Estimates for ideal, clean interfaces

the ruthenium(0001) [P6_3/mmc]/Ga2AsP(100) [P-4m2] [zincblende (110)] interface was studied in ML-r²SCAN+rVV10 (remark: this method failed a lab check: work of separation), where its ideal work of separation (W_sep) equals 2.48 J/m2. the potassium(110) [Im-3m]/scandium diboride (10-11) [P6/mmm] interface was studied in ML-r²SCAN+rVV10, where its ideal work of separation (W_sep) equals 0.93 J/m2. Within ML-r²SCAN+rVV10, P63/mmc Zr2InN(10-10) on P63/mmc Dy(0001) is found to have an ideal work of separation (W_sep) of 1.93 J/m2. the trinickel boride (010) [Pnma]/SrAgP(0001) [P6_3/mmc] interface was studied in ML-r²SCAN+rVV10 (remark: this method failed a lab check: work of separation), where its ideal work of separation (W_sep) equals 2.55 J/m2. Within ML-r²SCAN+rVV10, the ZrNi3(10-11) [P6_3/mmc]/ceria(111) [Fm-3m] interface (remark: this method failed a lab check: work of separation) is found to have an ideal work of separation (W_sep) of 2.63 J/m2. Within ML-r²SCAN+rVV10, the Bi2MoO6(110) [Pca2_1]/potassium hydride (100) [Fm-3m] interface is found to have an ideal work of separation (W_sep) of 0.67 J/m2. Within ML-r²SCAN+rVV10, Im-3m Mo(111) on Fm-3m LiBr(100) (remark: this method failed a lab check: work of separation) is found to have an ideal work of separation (W_sep) of 0.82 J/m2. the cobalt disilicide (110) [Fm-3m]/TmTl(110) [Pm-3m] interface was studied in ML-r²SCAN+rVV10, where its ideal work of separation (W_sep) equals 3.01 J/m2. Within ML-r²SCAN+rVV10, the CaTi2O4(001) [Cmcm]/iron monosilicide (100) [P2_13] interface (remark: this method failed a lab check: work of separation) is found to have an ideal work of separation (W_sep) of 2.2 J/m2. P63/mmc Tm(0001) on Cmce LaOS(110) was studied in ML-r²SCAN+rVV10 (remark: this method failed a lab check: work of separation), where its ideal work of separation (W_sep) equals 2.87 J/m2. the SrSi6N8(100) [Imm2]/dicalcium stannide (100) [Pnma] interface was studied in ML-r²SCAN+rVV10, where its ideal work of separation (W_sep) equals 1.91 J/m2. the ThNi2(10-11) [P6/mmm]/YPt2(110) [Fd-3m] interface was studied in ML-r²SCAN+rVV10, where its ideal work of separation (W_sep) equals 3.44 J/m2. the YAg(110) [Pm-3m]/NbRu(110) [P4/mmm] interface was studied in ML-r²SCAN+rVV10, where its ideal work of separation (W_sep) equals 3.2 J/m2. Within ML-r²SCAN+rVV10, the Ta3Al2C(110) [P4_132]/Nb3Al2C(110) [P4_132] interface is found to have an ideal work of separation (W_sep) of 6.04 J/m2. the magnesium germanium nitride (010) [Pna2_1]/tungsten diselenide (0001) [P6_3/mmc] interface was studied in ML-r²SCAN+rVV10, where its ideal work of separation (W_sep) equals 0.4 J/m2. Within ML-r²SCAN+rVV10, the strontium cyanamide (01-12) [R-3m]/bismuth selenide (0001) [R-3m] interface is found to have an ideal work of separation (W_sep) of 0.31 J/m2. Within ML-r²SCAN+rVV10, the carbon(0001) [P6_3/mmc]/Ba3W2O9(11-20) [R-3c] interface (remark: this method failed a lab check: work of separation) is found to have an ideal work of separation (W_sep) of 0.37 J/m2. Within ML-r²SCAN+rVV10, the dinickel germanide (001) [Pnma]/tin monoxide (001) [P4/nmm] interface (remark: this method failed a lab check: work of separation) is found to have an ideal work of separation (W_sep) of 1.74 J/m2. the cadmium selenide (10-10) [P6_3mc]/magnesium metavanadate (10-1) [C2/m] interface was studied in ML-r²SCAN+rVV10, where its ideal work of separation (W_sep) equals 0.36 J/m2. I-42m V3S(100) on Cmcm YGe(111) was studied in ML-r²SCAN+rVV10, where its ideal work of separation (W_sep) equals 2.59 J/m2. Within ML-r²SCAN+rVV10, the manganese arsenide (10-10) [P6_3/mmc]/barium ditelluride (101) [I4/mcm] interface (remark: this method failed a lab check: work of separation) is found to have an ideal work of separation (W_sep) of 1.05 J/m2. P63/mmc Zn(0001) on Pnma SnS(100) was studied in ML-r²SCAN+rVV10 (remark: this method failed a lab check: work of separation), where its ideal work of separation (W_sep) equals 0.58 J/m2. Within ML-r²SCAN+rVV10, the Bi2TeO5(100) [Aem2]/ruthenium diphosphide (010) [Pnnm] interface is found to have an ideal work of separation (W_sep) of 0.72 J/m2. the Y2BiO2(001) [I4/mmm]/barium indate (100) [Ima2] interface was studied in ML-r²SCAN+rVV10 (remark: this method failed a lab check: work of separation), where its ideal work of separation (W_sep) equals 3.33 J/m2. the disilicon dinitride oxide (010) [Cmc2_1]/KLaTe2(01-12) [R-3m] interface was studied in ML-r²SCAN+rVV10, where its ideal work of separation (W_sep) equals 1.47 J/m2. Within ML-r²SCAN+rVV10, the niobium ditelluride (20-1) [C2/m]/LuIr2(100) [Fd-3m] interface is found to have an ideal work of separation (W_sep) of 1.69 J/m2. the calcium molybdate (001) [I4_1/a]/AlGaN2(100) [Pmc2_1] [wurtzite (11-20)] interface was studied in ML-r²SCAN+rVV10, where its ideal work of separation (W_sep) equals 2.24 J/m2. the nickel antimonide (10-11) [P6_3/mmc]/germanium dioxide (110) [P4_2/mnm] interface was studied in ML-r²SCAN+rVV10 (remark: this method failed a lab check: work of separation), where its ideal work of separation (W_sep) equals 1.14 J/m2. Within ML-r²SCAN+rVV10, the titanium ditelluride (0001) [P-3m1]/hafnium diboride (0001) [P6/mmm] interface is found to have an ideal work of separation (W_sep) of 2.22 J/m2. the lanthanum tristannide (100) [Pm-3m]/SrCaGe(100) [Pnma] interface was studied in ML-r²SCAN+rVV10 (remark: this method failed a lab check: work of separation), where its ideal work of separation (W_sep) equals 1.13 J/m2. I4/mcm Hf2Ge(101) on P63/mmc Tb(0001) was studied in ML-r²SCAN+rVV10, where its ideal work of separation (W_sep) equals 3.01 J/m2. the TaRu(101) [P4/mmm]/Ir3Ge7(110) [Im-3m] interface was studied in ML-r²SCAN+rVV10, where its ideal work of separation (W_sep) equals 3.4 J/m2.